Within an ML model of a dielectric-dependent hybrid+SOC, a β-Al1.25In0.25Ga0.5O3/β-Ga1.75Al0.25O3 heterostructure, strained to β-Al1.5Ga0.5O3 (−201) (remark: this method failed a lab check) is found to have a band offset VBM(β-Al1.25In0.25Ga0.5O3) − VBM(β-Al0.25Ga1.75O3) of 0.0 eV.
Within an ML model of a dielectric-dependent hybrid+SOC, SrHf0.5Ti0.5O3/AgNb0.75Sb0.25O3 on KSbO3(001) (remark: this method failed a lab check) is found to have a band offset VBM(SrHf0.5Ti0.5O3) − VBM(AgNb0.75Sb0.25O3) of -0.7 eV.
a KSb0.5Ta0.5O3/SrZrO3 heterostructure, strained to LaAl0.5In0.5O3 (001) was studied in an ML model of a dielectric-dependent hybrid+SOC (remark: this method failed a lab check), where its band offset VBM(KTa0.5Sb0.5O3) − VBM(SrZrO3) equals -0.2 eV.
a KNbO3/K0.5Ag0.5Ta0.75Nb0.25O3 heterostructure, strained to BaSn0.5Ge0.5O3 (001) was studied in an ML model of a dielectric-dependent hybrid+SOC (remark: this method failed a lab check), where its band offset VBM(KNbO3) − VBM(K0.5Ag0.5Ta0.75Nb0.25O3) equals -0.1 eV.
Within an ML model of a dielectric-dependent hybrid+SOC, a PbHfO3/Pb0.5Ba0.5ZrO3 heterostructure, strained to La0.5Bi0.5ScO3 (001) (remark: this method failed a lab check) is found to have a band offset VBM(PbHfO3) − VBM(Ba0.5Pb0.5ZrO3) of 0.2 eV.
KTa0.5Nb0.5O3/BiAl0.25Sc0.75O3 on SrHf0.5Ti0.5O3(001) was studied in an ML model of a dielectric-dependent hybrid+SOC (remark: this method failed a lab check), where its band offset VBM(KTa0.5Nb0.5O3) − VBM(BiAl0.25Sc0.75O3) equals -0.7 eV.
Within an ML model of a dielectric-dependent hybrid+SOC, NaTa0.75Nb0.25O3/PbSn0.25Ti0.75O3 on SrTiO3(001) (remark: this method failed a lab check) is found to have a band offset VBM(NaTa0.75Nb0.25O3) − VBM(PbSn0.25Ti0.75O3) of -1.3 eV.
a KTaO3/SrSn0.25Hf0.75O3 heterostructure, strained to BiScO3 (001) was studied in an ML model of a dielectric-dependent hybrid+SOC (remark: this method failed a lab check), where its band offset VBM(KTaO3) − VBM(SrHf0.75Sn0.25O3) equals 0.5 eV.
Within an ML model of a dielectric-dependent hybrid+SOC, β-Ga2O3/β-AlIn0.25Ga0.75O3 on β-Al0.25Ga1.75O3(−201) (remark: this method failed a lab check) is found to have a band offset VBM(β-Ga2O3) − VBM(β-AlIn0.25Ga0.75O3) of 0.0 eV.
a β-Ga0.5Al1.5O3/β-AlGaO3 heterostructure, strained to β-Ga2O3 (001) was studied in an ML model of a dielectric-dependent hybrid+SOC (remark: this method failed a lab check), where its band offset VBM(β-Al1.5Ga0.5O3) − VBM(β-AlGaO3) equals -0.2 eV.
Within an ML model of a dielectric-dependent hybrid+SOC, a La0.5Bi0.5Al0.25Sc0.75O3/BaSnO3 heterostructure, strained to BaSn0.25Ti0.75O3 (001) (remark: this method failed a lab check) is found to have a band offset VBM(La0.5Bi0.5Al0.25Sc0.75O3) − VBM(BaSnO3) of 1.5 eV.
Within an ML model of a dielectric-dependent hybrid+SOC, a β-Al0.5In0.25Ga1.25O3/β-AlGaO3 heterostructure, strained to β-Al1.25In0.25Ga0.5O3 (001) (remark: this method failed a lab check) is found to have a band offset VBM(β-Al0.5In0.25Ga1.25O3) − VBM(β-AlGaO3) of 0.2 eV.
Within an ML model of a dielectric-dependent hybrid+SOC, a β-Ga2O3/β-Al0.75In0.5Ga0.75O3 heterostructure, strained to β-Al0.75In0.25GaO3 (−201) (remark: this method failed a lab check) is found to have a band offset VBM(β-Ga2O3) − VBM(β-Al0.75In0.5Ga0.75O3) of -0.3 eV.
a Ba0.5Pb0.5Zr0.5Sn0.5O3/LaLuO3 heterostructure, strained to Ba0.5Sr0.5ZrO3 (001) was studied in an ML model of a dielectric-dependent hybrid+SOC (remark: this method failed a lab check), where its band offset VBM(Ba0.5Pb0.5Zr0.5Sn0.5O3) − VBM(LaLuO3) equals -0.2 eV.
a NaSbO3/SrSn0.25Zr0.75O3 heterostructure, strained to SrSnO3 (001) was studied in an ML model of a dielectric-dependent hybrid+SOC (remark: this method failed a lab check), where its band offset VBM(NaSbO3) − VBM(SrZr0.75Sn0.25O3) equals 0.0 eV.
Within an ML model of a dielectric-dependent hybrid+SOC, a KSb0.5Ta0.5O3/KTaO3 heterostructure, strained to K0.5Ag0.5NbO3 (001) (remark: this method failed a lab check) is found to have a band offset VBM(KTa0.5Sb0.5O3) − VBM(KTaO3) of -0.3 eV.
a Pb0.5Ca0.5ZrO3/LaYO3 heterostructure, strained to SrHfO3 (001) was studied in an ML model of a dielectric-dependent hybrid+SOC (remark: this method failed a lab check), where its band offset VBM(Ca0.5Pb0.5ZrO3) − VBM(LaYO3) equals 1.0 eV.
Within an ML model of a dielectric-dependent hybrid+SOC, a β-Ga1.5Al0.5O3/β-Al1.25In0.25Ga0.5O3 heterostructure, strained to β-AlGaO3 (010) (remark: this method failed a lab check) is found to have a band offset VBM(β-Al0.5Ga1.5O3) − VBM(β-Al1.25In0.25Ga0.5O3) of 0.2 eV.
an Ag0.5K0.5NbO3/SrHf0.5Sn0.5O3 heterostructure, strained to SrZrO3 (001) was studied in an ML model of a dielectric-dependent hybrid+SOC (remark: this method failed a lab check), where its band offset VBM(K0.5Ag0.5NbO3) − VBM(SrSn0.5Hf0.5O3) equals 1.1 eV.
a CaHfO3/PbGe0.25Ti0.75O3 heterostructure, strained to NdGaO3 (001) was studied in an ML model of a dielectric-dependent hybrid+SOC (remark: this method failed a lab check), where its band offset VBM(CaHfO3) − VBM(PbTi0.75Ge0.25O3) equals -1.5 eV.
a Na0.5K0.5TaO3/BaSnO3 heterostructure, strained to SrTiO3 (001) was studied in an ML model of a dielectric-dependent hybrid+SOC (remark: this method failed a lab check), where its band offset VBM(K0.5Na0.5TaO3) − VBM(BaSnO3) equals 0.2 eV.
a β-In0.5Al1.5O3/β-AlGaO3 heterostructure, strained to β-Al0.5In0.25Ga1.25O3 (−201) was studied in an ML model of a dielectric-dependent hybrid+SOC (remark: this method failed a lab check), where its band offset VBM(β-Al1.5In0.5O3) − VBM(β-AlGaO3) equals 0.1 eV.
an Ag0.5K0.5NbO3/KSb0.5Ta0.5O3 heterostructure, strained to NaSbO3 (001) was studied in an ML model of a dielectric-dependent hybrid+SOC (remark: this method failed a lab check), where its band offset VBM(K0.5Ag0.5NbO3) − VBM(KTa0.5Sb0.5O3) equals 1.3 eV.
Within an ML model of a dielectric-dependent hybrid+SOC, a Ba0.5Sr0.5Sn0.5Ti0.5O3/NaTaO3 heterostructure, strained to PbTiO3 (001) (remark: this method failed a lab check) is found to have a band offset VBM(Ba0.5Sr0.5Sn0.5Ti0.5O3) − VBM(NaTaO3) of 0.0 eV.
a PbZrO3/CaSnO3 heterostructure, strained to BaSnO3 (001) was studied in an ML model of a dielectric-dependent hybrid+SOC (remark: this method failed a lab check), where its band offset VBM(PbZrO3) − VBM(CaSnO3) equals 1.4 eV.
Within an ML model of a dielectric-dependent hybrid+SOC, a SrSnO3/Ba0.5Sr0.5Hf0.25Ti0.75O3 heterostructure, strained to KNbO3 (001) (remark: this method failed a lab check) is found to have a band offset VBM(SrSnO3) − VBM(Ba0.5Sr0.5Hf0.25Ti0.75O3) of -0.8 eV.
an Ag0.5K0.5NbO3/LaY0.5Al0.5O3 heterostructure, strained to LaAl0.5Y0.5O3 (001) was studied in an ML model of a dielectric-dependent hybrid+SOC (remark: this method failed a lab check), where its band offset VBM(K0.5Ag0.5NbO3) − VBM(LaAl0.5Y0.5O3) equals 0.5 eV.
Within an ML model of a dielectric-dependent hybrid+SOC, a BiY0.25Al0.75O3/AgTaO3 heterostructure, strained to YScO3 (001) (remark: this method failed a lab check) is found to have a band offset VBM(BiAl0.75Y0.25O3) − VBM(AgTaO3) of -0.1 eV.
Within an ML model of a dielectric-dependent hybrid+SOC, YGa0.75Lu0.25O3/K0.5Na0.5NbO3 on PbTiO3(001) (remark: this method failed a lab check) is found to have a band offset VBM(YGa0.75Lu0.25O3) − VBM(K0.5Na0.5NbO3) of 0.0 eV.
Within an ML model of a dielectric-dependent hybrid+SOC, a BaTiO3/LaLu0.25Al0.75O3 heterostructure, strained to BaTiO3 (001) (remark: this method failed a lab check) is found to have a band offset VBM(BaTiO3) − VBM(LaAl0.75Lu0.25O3) of 0.0 eV.
β-Al1.25In0.5Ga0.25O3/β-Al1.5In0.25Ga0.25O3 on β-AlIn0.5Ga0.5O3(001) was studied in an ML model of a dielectric-dependent hybrid+SOC (remark: this method failed a lab check), where its band offset VBM(β-Al1.25In0.5Ga0.25O3) − VBM(β-Al1.5In0.25Ga0.25O3) equals 0.1 eV.
Within an ML model of a dielectric-dependent hybrid+SOC, a La0.5Y0.5Al0.25Sc0.75O3/YIn0.75Al0.25O3 heterostructure, strained to LSAT (001) (remark: this method failed a lab check) is found to have a band offset VBM(La0.5Y0.5Al0.25Sc0.75O3) − VBM(YAl0.25In0.75O3) of -0.1 eV.